Values estimated by a neural network for real and hypothetical materials (not simulated directly)

| formula | symmetry | system | theory | remark | result |
|---|---|---|---|---|---|
| GdUH2I4 | P-6m2 | - | ML-r²SCAN+rVV10 | - | hole effective mass 12.2 m_0 |
| SnO2(100) covered by AgBr(100) | - | - | ML-r²SCAN+rVV10 | this method failed a lab check | interface separation energy 0.47 J/m^2 |
| Ga(010) on Sc2Si2O7(111) (thortveitite structure) | - | - | ML-r²SCAN+rVV10 | this method failed a lab check | work of interfacial separation per unit area 0.62 J/m^2 |
| Li2V2O6·H2O | Pbcm | - | ML-r²SCAN | - | modulus of rigidity 20.6 GPa |
| CdK4O12Pu3 | No. 229 | - | ML-r²SCAN+U | - | bulk elastic modulus 108 GPa |
| Sr2B2O5(001) on Si(110) | - | - | ML-r²SCAN+rVV10 with HSE06 band edges | - | VBM of Sr2B2O5 relative to Si -4.16 eV |
| (01-18)-oriented IO6Si3 surface | No. 166 | - | ML-r²SCAN | - | surface energy γ 0.85 J/m^2 |
| Cu2Al2Te3Se | C2 | Si on Te's site, in the growth that favours it most | ML-r²SCAN+rVV10 with HSE06 band edges | further charges may be stable | defect formation energy E^f for a mid-gap Fermi level 1.88 eV |
| Cs3U4GeTe12 | R-3 | - | ML-r²SCAN+D4 | - | bulk elastic modulus 20.1 GPa |
| AcC3SiSr | No. 107 | - | ML-PBEsol | - | bulk resistivity at room temperature 47 μΩ cm |
| AsO12Sm3V2 | No. 1 | zinc incorporated on the samarium sublattice | ML-HSE06 | further charges may be stable; 4f levels left out | (1-/0) charge transition level above the VBM 0.96 eV |
| PbTl2 | No. 164 | - | ML-r²SCAN | - | intraband plasma frequency 7.18 eV |
| film of Ga(010) on Ru-terminated caesium chloride-structured RuSi(111) | - | - | ML-r²SCAN+rVV10 | this method failed a lab check | work of interfacial separation per unit area 2.49 J/m^2 |
| BLiO2 | No. 166 | - | ML-HSE06, on the structure from r²SCAN | - | HSE06 electronic dielectric constant 2.54 |
| a-SiO2/a-HfO2 (oxide layer: 75% Ce + 25% C) | - | - | ML-r²SCAN | a learned potential made the glass; this method failed a lab check; the HfO2 is largely crystalline | threshold voltage shift -0.554 V |
| Cu9MgTi3Zn6 | No. 65 | - | ML-r²SCAN | - | formation energy -0.13 eV per atom |